These calculated values have been blurred a little, so none is exact.

The approximate r2SCAN (VASP, unrelaxed) data give the ΦBn shift for the Se-doped a-Ti0.50(Si,Ge)0.50 contact on Si0.5Ge0.5 (wide sample 3, dopant on Ge site 6 in layer 1, coordination 3 Ti + 3 Ge + 2 Si) as -0.05 eV.
For the association energy (positive = bound) for neutral defects of Sn on Hf's site next to a vacancy of O in monoclinic HfO2 (P21/c), approximate HSE06 hybrid DFT yields 2.83 eV.
Within the approximate r2SCAN meta-GGA approximation, the metastable donor level (+1/0) above Ev for the W(Hf)–V(Hf) pair in monoclinic hafnium dioxide (remark: the host may rearrange around W_Hf–v_Hf(+1); the host may rearrange around W_Hf–v_Hf(0); W_Hf–v_Hf can rearrange into a lower defect) takes the value about 1.0 eV.
The table lists the approximate HSE06 hybrid DFT migration energy along [0 0 1] for interstitial Mo (Mo(i)) diffusion in zircon-type hafnium orthosilicate (q=+2, unpaired electrons: 2) as 1.9 eV.
Approximate HSE06 hybrid DFT association energy (positive = bound) for EF at the CBM for the S(O)–Zr(Ga) pair in β-gallia: about -0.31 eV.
The approximate HSE06 + spin-orbit coupling number for the barrier height for electrons going from MgS0.5Te0.5 to InAs0.9375Sb0.0625 of the junction between MgS0.5Te0.5 and InAs0.9375Sb0.0625, (110) orientation, at the in-plane lattice constant of MgS0.5Te0.5 (remark: this method failed a lab check: barrier for electrons) is -1.4 eV.
If you need the association energy (positive = bound) for Ga(Hf)[-1] + Sr(Hf)[0] → (Ga(Hf)-Sr(Hf))[-1] for Ga on Hf's site next to Sr on Hf's site in HfZrO4 (Pc, an ordered alloy) (remark: the host may rearrange around Ga_Hf–Sr_Hf(-1)), approximate r2SCAN meta-GGA gives about 1.35 eV.
For a system consisting of V(Ag)-mediated Ti(Ag) diffusion in fcc elemental silver, the approximate r2SCAN meta-GGA vacancy formation energy E_f is about 0.65 eV.
Our approximate PBE0 estimate of the transition level (-1/-3) above Ev for the Ca(Zr)–La(Zr) pair in monoclinic zirconium oxide (P21/c) (remark: the host may rearrange around Ca_Zr–La_Zr(-1)) is about 2.12 eV.
The approximate r2SCAN meta-GGA result for the diffusion activation energy Q of V(W)-mediated Si(W) diffusion in bcc tungsten is about 5.42 eV.
Our approximate HSE06 hybrid DFT estimate of the metastable double donor level (+2/+1) below Ec for the Si(Ga)–H(i) pair in cubic gallium(III) phosphide is about 0.94 eV.
According to approximate r2SCAN meta-GGA, the association energy (positive = bound) for N(O)[+3] + Y(Zr)[-1] → (N(O)-Y(Zr))[+2] for the N(O)–Y(Zr) pair in ordered Hf0.5Zr0.5O2 (Pc, alloy with ordered site occupancy) equals 0.49 eV.
The approximate HSE06 hybrid DFT functional places the migration energy along [0 0 1] for interstitial Mo (Mo(i)) diffusion in corundum aluminium oxide (q=+2, unpaired electrons: 2) (remark: 1 of the search's elastic bands or relaxations gave no result, which could hide a lower path) at about 3.44 eV.
For boron sitting on aluminum or gallium sites where the Al0.25Ga0.75N layer meets the underlying GaN(0001) (incorporated dose: 2.85x10^14 at/cm2), the E(solute at interface) − E(solute in bulk GaN) at the approximate HSE06 hybrid DFT level of theory is 0.0 eV.
We consider the S-doped Cu Σ19(331) grain boundary (large-volume substitutional site, 2× cell), for which the approximate r2SCAN (Ansatz, relaxing) segregation energy normalised per defect is about -0.79 eV.
